Estimates for ideal, clean interfaces

We ran ML-estimated r2SCAN+rVV10 on α-Al (111) on an orthorhombic Ca3SiO (110) substrate (remark: this method failed a lab check: work of separation) and found that its work of separation W_sep is 1.2 J/m^2. We ran ML-estimated r2SCAN+rVV10 on α-Co2Si (101) on a tetragonal FePd (101) substrate and found that its work of separation W_sep is 4.02 J/m^2. When hexagonal Nb3Se4 (10-10) on a tetragonal InGaP2 (100) [zincblende (110)] substrate is calculated with ML-estimated r2SCAN+rVV10 (remark: this method failed a lab check: work of separation), the work of separation W_sep is 1.07 J/m^2. We ran ML-estimated r2SCAN+rVV10 on tetragonal CuAlSe2 (110) on a monoclinic Cu2SiSe3 (010) substrate and found that its work of separation W_sep is 1.2 J/m^2. We ran ML-estimated r2SCAN+rVV10 on the interface between CoAl (110) and Ti-ended Ti3SiC2 (0001) (remark: this method has passed no lab check, and failed one on pairs that react) and found that its work of separation W_sep is 4.67 J/m^2. When Pnnm FeSe2(101) on Pnnm RuP2(101) is calculated with ML-estimated r2SCAN+rVV10, the work of separation W_sep is 1.93 J/m^2. When hexagonal TaSi2 (10-10) on a MAX-phase Zr2InN (10-10) substrate is calculated with ML-estimated r2SCAN+rVV10, the work of separation W_sep is 2.77 J/m^2. We ran ML-estimated r2SCAN+rVV10 on α-Al (111) on an orthorhombic perovskite BaPbO3 (110) substrate (remark: this method failed a lab check: work of separation) and found that its work of separation W_sep is 3.48 J/m^2. We ran ML-estimated r2SCAN+rVV10 on cubic HfC (100) on a cubic Sr3SnO (100) substrate and found that its work of separation W_sep is 1.31 J/m^2. We ran ML-estimated r2SCAN+rVV10 on Fm-3m PtIn2(110) on Pnnm NiSb2(101) and found that its work of separation W_sep is 1.41 J/m^2. We ran ML-estimated r2SCAN+rVV10 on trigonal Ta2C (01-11) on a TaN (11-20) [P-6m2] substrate and found that its work of separation W_sep is 3.59 J/m^2. We ran ML-estimated r2SCAN+rVV10 on hexagonal TaSi2 (0001) on a tetragonal Sr4P2O (101) substrate (remark: this method failed a lab check: work of separation) and found that its work of separation W_sep is 1.46 J/m^2.